| compound | theory | remark | electron barrier [eV] |
|---|---|---|---|
| ZrAs contact to Si(110) | ML-r²SCAN with HSE06 band edges | this method failed a lab check | 0.4 |
| TiRe on Si(111) | ML-r²SCAN with HSE06 band edges | this method failed a lab check | 0.3 |
| TiFe2 on 3C-SiC(110) | ML-r²SCAN with HSE06 band edges | this method failed a lab check | 0.4 |
| MgRh on 6H-SiC(0001) | ML-r²SCAN with HSE06 band edges | this method failed a lab check | 1.2 |
| MgIn contact to InP(100) | ML-r²SCAN with HSE06 band edges | this method failed a lab check | 0.2 |
| Nb3Ge contact to ZnO(0001) | ML-r²SCAN with HSE06 band edges | this method failed a lab check | -0.6 |
| TiCu2Al contact to InAlP2(001) | ML-r²SCAN with HSE06 band edges | this method failed a lab check | 0.9 |
| Pd contact to Si(111) | ML-r²SCAN with HSE06 band edges | this method failed a lab check | 0.6 |
| LaS contact to Ge(110) | ML-r²SCAN with HSE06 band edges | this method failed a lab check | 0.7 |
| Nb3Se4 contact to AlN(0001) | ML-r²SCAN with HSE06 band edges | this method failed a lab check | 1.8 |
| V3Sb on 4H-SiC(0001) | ML-r²SCAN with HSE06 band edges | this method failed a lab check | 0.9 |
| YAu on ZnO(000-1) | ML-r²SCAN with HSE06 band edges | this method failed a lab check | -0.1 |
| TiC contact to Ga2AsP(001) | ML-r²SCAN with HSE06 band edges | this method failed a lab check | 0.8 |
| Mg2La contact to 3C-SiC(110) | ML-r²SCAN with HSE06 band edges | this method failed a lab check | 0.6 |
| Ni2In contact to Ga2AsSb(110) | ML-r²SCAN with HSE06 band edges | this method failed a lab check | 0.2 |
| YC2 contact to β-Ga2O3(-201) | ML-r²SCAN with HSE06 band edges | this method failed a lab check | -0.2 |
| TiTe contact to ZnO(0001) | ML-r²SCAN with HSE06 band edges | this method failed a lab check | -0.7 |
| YCu2 contact to InGaAs2(110) | ML-r²SCAN with HSE06 band edges | this method failed a lab check | -0.2 |
| PdCoO2 contact to 4H-SiC(000-1) | ML-r²SCAN with HSE06 band edges | this method failed a lab check | 1.8 |
| Ti2Cu3 contact to ZnO(0001) | ML-r²SCAN with HSE06 band edges | this method failed a lab check | -0.7 |
| Sc3Si5 contact to Ge(110) | ML-r²SCAN with HSE06 band edges | this method failed a lab check | 0.4 |
| NiB contact to Si(100), with segregated Zn | ML-r²SCAN with HSE06 band edges | this method failed a lab check | 0.6 |
| VNi3 contact to α-Ga2O3(0001) | ML-r²SCAN with HSE06 band edges | this method failed a lab check | 0.5 |
| Co contact to α-Ga2O3(0001) | ML-r²SCAN with HSE06 band edges | this method failed a lab check | 1.3 |